Throughout this document, values are a machine-learned model's estimates of what the named functional would produce, not calculations or measurements. Some random noise has been added.

Estimated r²SCAN+rVV10 | Co (0001) on ThO₂ (111) with 4.2 atoms/nm² of oxygen between them (remark: this method failed a lab check: a work of adhesion's change between two substrates) | relaxed work of separation (cost per unit area of detaching the film, with the impurity on the more favourable face) | 0.65 J/m²
For a pair made of interstitial chromium and substitutional ruthenium (Cr_i–Ru_Si) in Si, the binding energy of the complex for neutral pair from neutral constituents (isolated defects minus complex) at the estimated HSE06 level of theory is 1.5 eV.
In this work, the pairing energy (neutral defects, > 0 is attractive) for As on Ga's site next to interstitial Sc in zinc-blende GaSb (F-43m) at the estimated HSE06 level is about 1.2 eV.
The estimated r2SCAN prediction for the segregation energy per dopant atom of a substitutional sulfur atom in the interfacial region of Cu (fcc)/Si (110) (remark: an idealized interface) is about -1.5 eV.
Modelling the complex formed when the niobium interstitial joins a vacancy with three Sb on neighbouring lattice sites in diamond cubic Si (Fd-3m) with estimated HSE06, one finds that the trapping energy (energy released when the neutral cluster binds one more neutral interstitial) is 1.9 eV.
The pair binding energy for neutral defects (isolated defects minus complex) that estimated HSE06 assigns to Ba on Ge's site next to interstitial B in diamond-cubic Ge (Fd-3m) is 2.6 eV.
The estimated r2SCAN functional places the best-site segregation energy for an extra fluorine atom between lattice sites at the junction of Os (hcp) and Si (100) (remark: an idealized interface) at -1.7 eV.
With exchange and correlation described by estimated HSE06, the neutral-interstitial binding energy for elemental silicon containing one sulfur atom in an interstitial position attached to a vacancy decorated with two As on adjacent substitutional sites is 3.2 eV.
The estimated r2SCAN data give the relaxed separation energy per unit area for Y₂O₃ (110) covered first with 6.3e14 atoms/cm² of oxygen and then with Mo (110) (remark: not checked against measurements) as 1.2 J/m².
Next is the Au (111)/NbN (001) interface after the addition of 8.4 atoms/nm² of nitrogen (remark: this method has passed no lab check, and failed one on pairs that react), where estimated r²SCAN+rVV10 puts the relaxed work of adhesion at 0.93 J/m².
The work of separation (relaxed separated slabs minus the joined interface, per unit area, with the impurity on its preferred side) for the Sc (0001)-on-VB (111) interface carrying 6.9e14 atoms/cm² of fluorine (remark: this method has passed no lab check, and failed one on pairs that react), according to estimated r²SCAN+rVV10, is about 2.95 J/m².
